README: all listed values are machine-learned estimates of what the stated method would give and should not be cited as calculations or measurements. Some random noise has been added.

Method: surrogate r2SCAN; property: segregation energy (best interface site versus semiconductor bulk, negative values favour pile-up); structure: Ni at an interstitial site at the junction of Cu (fcc) and Si(001) (remark: an idealized interface); value: -1.4 eV.
As for the TiN(001)/TaN(110) (rock salt structure) interface after the addition of 1.4e15 Cr atoms per square centimetre (remark: this method has passed no lab check, and failed one on pairs that react), the relaxed separation energy per unit area with surrogate r2SCAN+rVV10 comes out at 3.1 J/m².
Note that the surrogate HSE06 neutral-pair binding energy (positive when the pair is more stable than its separate neutral parts) for an interstitial Na atom with Cu at an interstitial site as its nearest neighbour in 3C-SiC is 1.5 eV.
Here the sequential binding energy (energy with which the preformed neutral cluster holds one further neutral interstitial) for the vanadium interstitial trapped by a monovacancy with four As substituted in its first shell in Si (Fd-3m) is given by surrogate HSE06 as 1.44 eV.
In the case of the Br_Te substitutional defect as a nearest neighbour of an interstitial Pd atom in ZnTe, the binding energy (neutral pair relative to its separate neutral parts, positive if bound) from surrogate HSE06 is 0.45 eV.
For reference, the surrogate HSE06 defect-pair binding energy (all species neutral, positive for attraction) for the nearest-neighbour configuration of the Se_O substitutional defect and the Zn_i defect in ZrSiO4 (I41/amd) is about 0.06 eV.
For a system consisting of the B_i defect at an interface site in the TiSb/SiGe(001) stack (remark: an idealized interface), the surrogate r2SCAN segregation energy per dopant atom is -3.07 eV.
Going by surrogate r2SCAN, the best-site segregation energy for Sb on a host lattice site at the buried interface of Er2Pt (relaxed from COD 1524412)-covered Si(001) (remark: an idealized interface) should be -1.2 eV.
Based on surrogate HSE06, the pairing energy (isolated neutral defects minus neutral pair, positive if bound) for Nb on the Si sublattice and the Bi_Ge substitutional defect in adjacent positions in the SiGe, ordered as zinc blende (the real alloy is random) lattice is estimated at 1.37 eV.
The entry for Zn at an interstitial site at the Si(110) face beneath a layer of Ni3Ge (Cu3Au type) (remark: an idealized interface) records the surrogate r2SCAN segregation energy (final minus initial energy as the dopant leaves the semiconductor interior for the best interface site) as about -2.2 eV.
The entry for a single S2BiV defect in Si (Fd-3m) (remark: all defects neutral) records the surrogate HSE06 total cluster binding energy as 7.8 eV.
[surrogate r2SCAN+rVV10] The relaxed separation work for Rh(001) deposited over an amount of H equivalent to 1.00 ML on bixbyite-type Sc2O3(110) (remark: this method failed a lab check: a work of adhesion's change between two substrates) is 1.4 J/m2.
Going by surrogate r2SCAN, the segregation energy (energy change on moving the dopant from inside the semiconductor to its most stable interface site) for the HfGe2/Si(001) heterointerface hosting As occupying one Si site (remark: an idealized interface) should be -1.1 eV.
In the surrogate r2SCAN description of the IrO2/Si(110) heterointerface hosting the Zr_i defect (remark: an idealized interface), the segregation energy (dopant energy at the best interface site minus that inside the semiconductor) is -3.64 eV.
Here the pair stabilization energy (energy saved by combining two neutral defects into a neutral complex) for a single H atom replacing Ge and an interstitial N atom side by side in SiGe, ordered as zinc blende (the real alloy is random) is given by surrogate HSE06 as about 2.8 eV.
The predicted neutral binding energy (referenced to the two isolated neutral defects, positive if pairing is favoured) for C at a site normally held by Ge next to Ta occupying one Si site in SiGe, ordered as zinc blende (the real alloy is random), using surrogate HSE06, is 1.61 eV.
Property: interstitial detachment energy (cost of moving the added interstitial far from the cluster, all species neutral); system: the Cl interstitial attached to the vacancy-centred Al3V cluster in germanium; surrogate HSE06 value: 4.7 eV.
